| Crystal | Space group | Theory | Hole density of states mass [m_e] |
|---|---|---|---|
| ZnZrMo3O12 | No. 33 | ML-r²SCAN | 12 |
| SrLa2O4 | No. 63 | ML-r²SCAN | 6 |
| CaMoF5 | No. 14 | ML-r²SCAN+U | 15 |
| CuGa4AlTe8 | No. 111 | ML-r²SCAN+rVV10 | 1.7 |
| C9H20N4 | No. 36 | ML-r²SCAN+rVV10 | 9 |
| Sr3AcAs2N | No. 59 | ML-r²SCAN+rVV10 | 0.9 |
| Si3P4 | No. 215 | ML-r²SCAN | 2.3 |
| Be2AsPO7 | No. 8 | ML-r²SCAN | 5 |
| HgNi(TeO3)2 | No. 1 | ML-r²SCAN+U | 4 |
| C10H9N3OTe | No. 2 | ML-r²SCAN+rVV10 | 6 |
| NaNpZrO6 | No. 163 | ML-r²SCAN | 8 |
| B6I8BaO10S2 | No. 2 | ML-r²SCAN+rVV10 | 3.5 |
| La5Ir2O10Br | No. 128 | ML-r²SCAN | 6 |
| K2NaCoF6 | I4/mmm | ML-r²SCAN | 19 |
| Ba2CaCu2MgO6 | P4/mmm | ML-r²SCAN | 3.0 |
| HgBi2O4Cl | No. 123 | ML-r²SCAN | 4 |
| Ge13H6Se12 | P-1 | ML-r²SCAN+rVV10 | 2.2 |
| MnFe2Cu4HgAsO10 | No. 13 | ML-r²SCAN+U | 5 |
| MnH6FeBr3P | No. 7 | ML-r²SCAN+rVV10 | 6 |
| CsMnF3 | R-3m | ML-r²SCAN+U+rVV10 | 29 |
| SrPtO3 | Imma | ML-r²SCAN | 2.9 |
| Fr2Ca3H8 | C2/m | ML-r²SCAN+rVV10 | 4 |
| Ba(PF6)(BF4) | No. 11 | ML-r²SCAN | 18 |
| NaLiO | No. 59 | ML-r²SCAN+rVV10 | 4 |
| NiLa2(TeO6)(O2) | P-1 | ML-r²SCAN | 5 |
| MnFeF6 | No. 148 | ML-r²SCAN+U | 3.5 |
| Cs4RuIrO6 | No. 5 | ML-r²SCAN | 13 |
| NaCa2MgAlF10 | No. 2 | ML-r²SCAN | 19 |
| KRb3V2Se2O4 | No. 12 | ML-r²SCAN+rVV10 | 9 |
| CoVO3 | P-1 | ML-r²SCAN+U | 12 |
| C14H28Fe3N6O20As4 | No. 2 | ML-r²SCAN+rVV10 | 16 |
| TiHgGe2Se6N2O6 | No. 2 | ML-r²SCAN | 4 |